A fitted model's guesses for possibly hypothetical materials (not simulated directly)

ML-r2SCAN+U run on Cu2Si2O5 [Aea2], at 300 K finished: frequency below which heat is carried (50%) = 72 cm-1
ML-r2SCAN+rVV10 run on AuInBa2S5 [Cmc21], at 300 K finished: frequency below which heat is carried (50%) = 34 cm-1
ML-r2SCAN+rVV10 run on LiTm2RbTe4 [Amm2], at 300 K finished: frequency below which heat is carried (50%) = 34 cm-1
ML-r²SCAN run on Ni2La2SiSe7 [P-421m], at 300 K finished: frequency below which heat is carried (50%) = 32 cm-1
ML-r²SCAN run on SrCa2Si2RuO9 [C2/c], at 300 K finished: frequency below which heat is carried (50%) = 71 cm-1
ML-r2SCAN+rVV10 run on HClO3 [P212121], at 300 K finished: frequency below which heat is carried (50%) = 52 cm-1
ML-r2SCAN+rVV10 run on Rb3SbS3 [P21/c], at 300 K finished: frequency below which heat is carried (50%) = 22 cm-1
ML-r²SCAN run on Zn2As2O7 [C2/c], at 300 K finished: frequency below which heat is carried (50%) = 50 cm-1
ML-r²SCAN run on Y6CoSi2S14 [P3], at 300 K finished: frequency below which heat is carried (50%) = 43 cm-1
ML-r2SCAN+rVV10 run on LiLaBaSe3 [Cmcm], at 300 K finished: frequency below which heat is carried (50%) = 44 cm-1
ML-r²SCAN run on Hf3O3N2 [C2/c], at 300 K finished: frequency below which heat is carried (50%) = 56 cm-1
ML-r²SCAN run on Nb2Na7O9 [P-1], at 300 K finished: frequency below which heat is carried (50%) = 60 cm-1
ML-r²SCAN run on SmTbO2F2 [P-1], at 300 K finished: frequency below which heat is carried (50%) = 54 cm-1
ML-r²SCAN run on Sc2Sn3O6 [I4/mmm], at 300 K finished: frequency below which heat is carried (50%) = 59 cm-1
ML-r²SCAN run on Pb2O3F2 [P-1], at 300 K finished: frequency below which heat is carried (50%) = 40 cm-1
ML-r2SCAN+U run on IrAgMn3Ca3O10 [P212121], at 300 K finished: frequency below which heat is carried (50%) = 52 cm-1